Calculated results with some random noise added

approximate HSE06 predicts that the B_Si–O_C complex in 4H-silicon carbide has a (+/0) thermodynamic transition level above the valence band edge of 2.8 eV.
approximate HSE06 predicts that the N_O–Y_Zr complex in zircon (ZrSiO4) (remark: N_O–Y_Zr(+4) may not be converged; the host may rearrange around N_O–Y_Zr(+4); N_O(+5) can rearrange into a lower defect; N_O(+5) may not be converged; the host may rearrange around N_O(+5)) has an E_bind for p-type limit, E_F = E_v (positive = bound) of 1.56 eV.
approximate HSE06 gives the Li_Al–S_N complex in w-aluminum nitride an E_bind for E_F = E_v + E_g/2 (positive = bound) of 1.71 eV.
approximate HSE06 predicts that the C_O–F_O complex in baddeleyite-type hafnium oxide (remark: C_O–F_O(+7) has rearranged away from the named sites; C_O–F_O(+7) may not be converged; the host may rearrange around C_O(+6); C_O(+6) may not be converged) has an E_bind for (C_O–F_O)[7+] formed from C_O[6+] + F_O[+] (positive = bound) of -0.8 eV.
approximate HSE06 predicts that the In_Sn–Na_Sn complex in romarchite (tin monoxide) has an E_bind for neutral defects (positive = bound) of -0.6 eV.
approximate HSE06 gives the Be_Ga–F_i complex in wurtzite gallium nitride (P63mc, #186) (remark: Be_Ga–F_i can rearrange into a lower defect; F_i can rearrange into a lower defect) an E_bind for n-type limit, E_F = E_c (positive = bound) of -0.59 eV.
approximate r²SCAN gives Cl_i diffusion in zinc-blende gallium arsenide (1+ charge state) a migration barrier for 3D diffusion of 1.07 eV.
approximate HSE06 gives the P_Si–V_Hf complex in hafnon (hafnium silicate) (remark: the host may rearrange around P_Si–v_Hf(+2); P_Si–v_Hf can rearrange into a lower defect; the host may rearrange around v_Hf(+2)) an E_bind for p-type limit, E_F = E_v (positive = bound) of -0.3 eV.
approximate HSE06 predicts that the O_Se–Ta_W complex in 2H-tungsten diselenide has an E_bind for neutral defects (positive = bound) of 0.39 eV.
approximate r²SCAN gives Pd migration by the interstitial mechanism in InGaAs2 (P-4m2) (ordered zinc-blende, charge 0) a migration barrier in the (0 0 1) plane of 0.02 eV.
approximate HSE06 predicts that the Mg_In–Zr_In complex in c-indium oxide has an E_bind for n-type limit, E_F = E_c (positive = bound) of 0.45 eV.
approximate HSE06 predicts that the Ga_Si–C_i complex in diamond cubic silicon (Fd-3m, #227) has an E_bind for (Ga_Si–C_i)[0] formed from Ga_Si[-] + C_i[+] (positive = bound) of 0.6 eV.
approximate HSE06 gives As migration by the interstitial mechanism in MgO (Fm-3m) (rock-salt, charge +3) a migration barrier for 3D diffusion of 2.33 eV.
approximate HSE06 gives the O_P–Si_Ga complex in cubic gallium phosphide an E_bind for (O_P–Si_Ga)[0] formed from O_P[-] + Si_Ga[+] (positive = bound) of 1.07 eV.
approximate HSE06 predicts that the B_Si–Sn_Si complex in α-quartz silica (P3221, #154) has an E_bind for neutral defects (positive = bound) of 0.24 eV.
approximate HSE06 predicts that the La_Al–Mg_Al complex in corundum (alumina) has an E_bind for (La_Al–Mg_Al)[0] formed from La_Al[+] + Mg_Al[-] (positive = bound) of 0.45 eV.